formula; method; remark; mean bond length ⟨d⟩ [Å]
non-crystalline WO3–TeO2 (80 mol% WO3, 20 mol% TeO2); ML-r²SCAN+rVV10; a learned potential made the glass; 1.880
amorphous In36Sn30Zn27Al7 oxide; ML-r²SCAN+rVV10; a learned potential made the glass; 2.072
non-crystalline Si67N33 (mass density 2.308 g cm⁻³); ML-r²SCAN+rVV10; a learned potential made the glass; 2.049
non-crystalline Fe53Si28B19 (at.%); ML-DFT (r2SCAN); a learned potential made the glass; 2.431
a-Ti41Ga28B11P20 (at.%); ML-DFT (r2SCAN); a learned potential made the glass; 2.624
non-crystalline Ga2O3–Ta2O5 (90 mol% Ga2O3, 10 mol% Ta2O5); ML-r²SCAN+rVV10; a learned potential made the glass; 1.900
non-crystalline B2O3–ZnO–SnO2 (24.2 mol% B2O3, 44.7 mol% ZnO, 31.1 mol% SnO2); ML-r²SCAN+rVV10; a learned potential made the glass; 1.857
non-crystalline Si0.52Sn0.31Hf0.17O1.43N0.38; ML-r²SCAN+rVV10; a learned potential made the glass; 1.951
non-crystalline C39H61 (mass density 2.618 g cm⁻³); ML-r²SCAN+rVV10; a learned potential made the glass; 1.529
non-crystalline HfO2–B2O3 (82.4 mol% HfO2, 17.6 mol% B2O3); ML-r²SCAN+rVV10; a learned potential made the glass; 1.990
non-crystalline Y2O3–CaO (61.3 mol% Y2O3, 38.7 mol% CaO); ML-r²SCAN+rVV10; a learned potential made the glass; 2.300
non-crystalline W37Te33S30 (at.%); ML-r²SCAN+rVV10; a learned potential made the glass; 2.577